Estimates for ideal, clean interfaces

ML-r2SCAN+rVV10 run on Co2FeAl(110) (Fm-3m)/Mo(111) (Im-3m) junction finished: work of separation = 4.12 J/m²
ML-r2SCAN+rVV10 run on Cmcm NiB(110) on Pnma NiSi(011) finished: work of separation = 3 J/m²
ML-r2SCAN+rVV10 run on P42/mnm GeO2(110) on R3c Ag3AsS3(11-20) finished: work of separation = 0.75 J/m²
ML-r2SCAN+rVV10 run on Pnma Ni2Si(100) on P63/mmc Dy(10-10) finished: work of separation = 3.68 J/m²
ML-r2SCAN+rVV10 run on Fd-3m LaRh2(110) on R-3m KErTe2(10-14) (remark: this method failed a lab check: work of separation) finished: work of separation = 1.41 J/m²
ML-r2SCAN+rVV10 run on Mo2C(111) (Pbcn)/BaCu4S3(021) (Cmcm) junction (remark: this method failed a lab check: work of separation) finished: work of separation = 2.54 J/m²
ML-r2SCAN+rVV10 run on ThTe(110) (Pm-3m)/Ba3P2O8(0001) (R-3m) junction (remark: this method failed a lab check: work of separation) finished: work of separation = 0.55 J/m²
ML-r2SCAN+rVV10 run on SrAgP(10-10) (P63/mmc)/InN(10-10) (P63mc) junction finished: work of separation = 0.91 J/m²
ML-r2SCAN+rVV10 run on PtS(110) (P42/mmc)/Cu2CdSiS4(110) (Pmn21) junction finished: work of separation = 0.88 J/m²
ML-r2SCAN+rVV10 run on TaSi2(0001) (P6422)/FeRh(111) (Pm-3m) junction finished: work of separation = 3.96 J/m²
ML-r2SCAN+rVV10 run on LiNbO2(0001) (P63/mmc)/AuBr(001) (P42/ncm) junction finished: work of separation = 0.65 J/m²
ML-r2SCAN+rVV10 run on Pt(111) coating on rock salt-structured MgO(001) (remark: this method failed a lab check: a work of adhesion's change between two substrates) finished: work of separation = 1.07 J/m²
ML-r2SCAN+rVV10 run on TbMg(100) (Pm-3m)/PrOBr(001) (P4/nmm) junction (remark: this method failed a lab check: work of separation) finished: work of separation = 0.74 J/m²
ML-r2SCAN+rVV10 run on Au(001) coating on rock salt-structured NbC(001) (remark: this method has passed no lab check, and failed one on pairs that react) finished: work of separation = 2.04 J/m²
ML-r2SCAN+rVV10 run on TlErS2(0001) (R-3m)/HfO2(010) (Pbca) junction finished: work of separation = 0.28 J/m²
ML-r2SCAN+rVV10 run on Ta4AlC3(0001) (P63/mmc)/YGe3(010) (Cmcm) junction finished: work of separation = 4.4 J/m²
ML-r2SCAN+rVV10 run on Ta(100) (Im-3m)/LaRh2(100) (Fd-3m) junction finished: work of separation = 4.11 J/m²
ML-r2SCAN+rVV10 run on Fd-3m LuRh2(110) on P63/mcm Ti5Si3(10-11) finished: work of separation = 4.62 J/m²
ML-r2SCAN+rVV10 run on YRh2(110) (Fd-3m)/PtO2(010) (Pnnm) junction (remark: this method failed a lab check: work of separation) finished: work of separation = 4.9 J/m²
ML-r2SCAN+rVV10 run on I-42d CuAlTe2(001) on P4/nmm SrHCl(001) finished: work of separation = 0.18 J/m²
ML-r2SCAN+rVV10 run on TiO2(100) (P42/mnm)/LiTaO3(11-20) (R3c) junction finished: work of separation = 2.65 J/m²
ML-r2SCAN+rVV10 run on P6222 NbSi2(0001) on Fm-3m YB12(111) finished: work of separation = 4.4 J/m²
ML-r2SCAN+rVV10 run on RuAl(110) coating on CuAl2-structured Ni2B(101) (remark: this method has passed no lab check, and failed one on pairs that react) finished: work of separation = 4.42 J/m²
ML-r2SCAN+rVV10 run on Fd-3m LiGa(111) on P63/mmc WSe2(0001) (remark: this method failed a lab check: work of separation) finished: work of separation = 0.46 J/m²